Machine-learning estimates, not calculations

{"formula": "zinc-blende GaAs", "sg": "F-43m", "case": "interstitial N directly beside the Se-on-As substitution", "xc": "ML-predicted HSE06", "remark": "shallow levels aren't counted", "(+1/0) level measured from the valence band maximum [eV]": 0.14}
{"formula": "monoclinic ZrO2", "case": "N on O's site next to interstitial Cl", "xc": "ML-predicted HSE06", "remark": "shallow levels aren't counted", "energy of the +6/+5 transition above the valence band top [eV]": 0.81}
{"formula": "monoclinic HfO2", "case": "substitutional Sr on the Hf site paired with one Al atom in place of a host Hf atom at nearest-neighbour distance", "xc": "ML-estimated HSE06", "remark": "shallow levels aren't counted", "0/-1 level, VBM-referenced [eV]": 0.8}
{"formula": "zinc-blende ZnS", "sg": "F-43m", "case": "Be at an interstitial site next to Hf occupying one Zn site", "xc": "ML-predicted HSE06", "defect-pair binding energy for Hf_Zn(+2) + Be_i(+2) → Hf_Zn–Be_i(+4) [eV]": -1.63}
{"formula": "β-Ga2O3", "sg": "C2/m", "case": "B_Ga-F_O complex", "xc": "ML-HSE06", "Fermi-level-dependent binding energy at the conduction band's bottom [eV]": 0.49}
{"formula": "α-quartz GeO2", "case": "As substituting for Ge as a nearest neighbour of a single Al atom replacing Ge", "xc": "ML-estimated HSE06", "binding energy of the +1 complex [eV]": 0.31}
{"formula": "beta-Si3N4", "sg": "P63/m", "case": "P on Si's site next to Zr on Si's site", "xc": "ML-estimated HSE06", "binding energy of the +1 complex [eV]": 0.28}
{"formula": "hexagonal La2O3", "case": "first-neighbour pair formed by the Hf-on-La substitution and substitutional Cd on the La site", "xc": "ML-HSE06", "remark": "shallow levels aren't counted", "thermodynamic charge transition level (0/-2) from the valence band [eV]": 4.89}
{"formula": "diamond", "case": "vacancy-assisted Mn on C sites (with V_C) with charge -1", "xc": "ML-predicted r2SCAN", "energy barrier for diffusion (excluding formation) [eV]": 7.81}
{"formula": "α-quartz SiO2", "case": "H_i interstitial beside rhenium in place of one silicon atom", "xc": "ML-HSE06", "remark": "shallow levels aren't counted", "E(-1/-2) − E_VBM [eV]": 7.58}
{"formula": "anatase TiO2", "case": "interstitial Co atoms with charge 0", "xc": "ML-estimated HSE06", "migration barrier [eV]": 0.8}
{"formula": "h-BN", "sg": "P63/mmc", "case": "B substituting for N as a nearest neighbour of substitutional Ti on the B site", "xc": "estimated HSE06", "binding energy associated with B_N(+1) + Ti_B(+1) + h⁺ → B_N–Ti_B(+3) [eV]": 0.71}